Formula; Symmetry; Method; Result
Bi₂O₂(SO₄); C2/c, no. 15; ML-HSE06; optical dielectric constant 4.6
K₂Ca₅Mg₃H₁₈; R3̄m, no. 166; ML-r²SCAN; ε_elec from r2SCAN 3.6
Y₂WN₄; P2₁/c, no. 14; ML-r²SCAN; ε_elec from r2SCAN 6.8
TmCuMo₂O₈; I4̄, no. 82; ML-HSE06; optical dielectric constant 5.1
Fe₃Cl₈·2H₂O; P1̄, no. 2; ML-HSE06; optical dielectric constant 3.3
RbAlTe₂; Pna2₁, no. 33; ML-r²SCAN; ε_elec from r2SCAN 4.9
KHfAsSe; Pmmn, no. 59; ML-HSE06; optical dielectric constant 8
C₁₂H₁₂CoO₆; P2₁/c, no. 14; ML-r2SCAN and r2SCAN+rVV10; optical dielectric constant 3.1